Similarly, the ML-estimated static dielectric constant of Ca0.3Ba2.7LaSb3O12 is 13.6.